Estimated by a model fitted to DFT

crystal	method	remark	ideal work of separation (W_sep) [J/m^2]
Nb5Se4(110)/ZrGeO4(001)	surrogate r2SCAN+rVV10	this method failed a lab check: work of separation	0.9
tetragonal BaTiO3(100)/TmOI(001)	surrogate r2SCAN+rVV10	-	0.5